formula, symmetry, case, functional, remark, result
Ag2B2AsAuSe3, I4mm, "neutral selenium-site vacancy (V_Se), Se-rich", ML-r²SCAN+rVV10, -, energy of formation 1.6 eV
Pd(001) on Cu2O(111) (cuprite structure), -, -, ML-r²SCAN+rVV10, this method failed a lab check, W_sep 2.2 J m-2
C2/c Pd5B2(100) on an I-42d MgSiAs2(101) substrate, -, -, ML-r²SCAN+rVV10 with HSE06 band edges, this method failed a lab check, n-type Schottky barrier 1.0 eV
C23H38N2O, C2, -, ML-r²SCAN+rVV10, -, m_e* 6 m0
Co4Pd5Sb, P4/mmm, (001)-oriented surface, ML-r2SCAN meta-GGA, -, r2SCAN-calculated sulfur adsorption energy ΔE_S -0.8 eV
β-AlxIn1−xGaO3 (x = 0.5)/β-(AlxGa1−x)2O3 (x = 0.125) heterostructure grown on β-In0.25Ga1.75O3(−201), -, -, an ML model of a dielectric-dependent hybrid with spin–orbit coupling, this method failed a lab check, conduction band offset (β-Al0.25Ga1.75O3 relative to β-Al0.5In0.5GaO3) 0.0 eV
Zr5Si6, Cmmm, (100)-oriented surface, an ML model of the study of adsorption in HSE06+D4 (starting from r²SCAN's structures), -, E_ads(C) from HSE06+D4 2.2 eV
VScZr3P4, Pnma, -, ML-r2SCAN meta-GGA, -, intraband plasma frequency 2.0 eV
SnMgAg2S4, I-4, "tantalum replacing tin (Ta_Sn), in the growth that favours it most", ML-r²SCAN with HSE06 band edges, further charges may be stable, energy of defect formation with the Fermi level at the gap centre 1.0 eV
amorphous SiO2/HfO2 with an oxide layer of 75% Dy and 25% Bi, -, -, ML-r2SCAN meta-GGA, a learned potential made the glass; this method failed a lab check; the HfO2 is largely crystalline, Vth change -0.52 V
SnSbS2Cl, I4mm, -, ML-HSE06+D3, -, heat of formation -0.5 eV atom⁻¹
"a-Zn-Ge-Se (34 at.% Ge and 19 at.% Se, balance Zn)", -, -, ML-r²SCAN+rVV10, a learned potential made the glass, formation energy E_f -0.1 eV atom⁻¹
YxBi1−xScO3 (x = 0.5)/LaScxY1−xO3 (x = 0.25) heterostructure grown on KNbO3(001), -, -, an ML model of a dielectric-dependent hybrid with spin–orbit coupling, this method failed a lab check, conduction band offset (LaSc0.25Y0.75O3 relative to Y0.5Bi0.5ScO3) 1.7 eV
HgCu2O4, P-1, -, ML-r2SCAN meta-GGA, -, static dielectric constant 12
Ca2Sc(CO3)2F3, Pbcn, at 300 K, ML-r2SCAN meta-GGA, -, isotopically pure lattice thermal conductivity 1.8 W/(m·K)
TiHf2N, Immm, -, ML-r2SCAN meta-GGA, without LO-TO splitting, maximum zone-center phonon frequency (no LO-TO splitting) 587 cm-1